Surrogate-model predictions

According to ML-predicted r²SCAN, C-vacancy-assisted migration of C-site Re in 3C-SiC (F-43m) (+2 charge state) has a migration barrier of 5.44 eV.
At the ML-HSE06 level, a C–Mn defect pair (C_O–Mn_i) in beta-Ga2O3 (C2/m) (remark: shallow levels aren't counted) shows a trap level Et − Ev (2+/+) of 2.35 eV.
According to ML-HSE06, a magnesium divacancy (V_Mg–V_Mg) in MgO has a binding energy Eb (positive if bound) for n-type limit, EF = Ec of -1.57 eV.
At the ML-r²SCAN level, vanadium migration by the interstitial mechanism in HfO2 (Pca21) (polar orthorhombic, charge +3) shows a migration barrier of 2.54 eV.
According to surrogate HSE06, Si on Zr's site next to interstitial Na in HfZrO4 (Pc) (an ordered alloy) (remark: shallow levels aren't counted) has a trap level Et − Ev (+/0) of 4.95 eV.
At the ML-predicted HSE06 level, a Hf–Mn defect pair (Hf_Zr–Mn_i) in m-ZrO2 (remark: shallow levels aren't counted) shows a trap depth Ec − Et (0/-) of 0.67 eV.
At the ML-HSE06 level, Zn on Ti's site next to interstitial Ni in tetragonal SrTiO3 (I4/mcm) shows a binding energy Eb (positive if bound) for (Zn_Ti-Ni_i)′ formed from Zn_Ti′′ + Ni_i• of 0.46 eV.
According to ML-predicted HSE06, an As–B defect pair (As_N–B_Al) in AlN (remark: shallow levels aren't counted) has a trap level Et − Ev (3+/2+) of 0.61 eV.
According to ML-predicted HSE06, a Ge–Ru defect pair (Ge_C–Ru_C) in diamond (C) (remark: shallow levels aren't counted) has a trap level Et − Ev (0/-) of 4.37 eV.
At the estimated HSE06 level, a Ga–Ti defect pair (Ga_Al–Ti_La) in rhombohedral LaAlO3 shows a binding energy Eb (positive if bound) for (Ga_Al-Ti_La)′ formed from Ga_Al× + Ti_La′ of 0.07 eV.
At the ML-estimated HSE06 level, a Ca–C defect pair (Ca_Ga–C_i) in GaN (remark: shallow levels aren't counted) shows a trap level Et − Ev (0/-) of 2.37 eV.
At the estimated HSE06 level, an Ag–Ta defect pair (Ag_Al–Ta_Al) in sapphire (Al2O3) (remark: shallow levels aren't counted) shows a trap level Et − Ev (+/0) of 1.33 eV.
According to ML-HSE06, a P–Zn defect pair (P_Zn–Zn_i) in ZnO has a binding energy Eb (positive if bound) for (P_Zn-Zn_i)••••• formed from P_Zn••• + Zn_i•• of -2.3 eV.
At the surrogate r²SCAN level, N-vacancy-assisted migration of N-site Cu in TiN shows a migration barrier of 3.47 eV.
According to ML-predicted HSE06, a Li–Mo defect pair (Li_Be–Mo_Be) in wurtzite BeO (P63mc) (remark: shallow levels aren't counted) has a trap level Et − Ev (+/0) of 4.54 eV.
At the ML-estimated HSE06 level, Na on Si's site next to interstitial K in alpha-quartz SiO2 (P3221) shows a binding energy Eb (positive if bound) for (Na_Si-K_i)× formed from Na_Si′ + K_i• of 2.65 eV.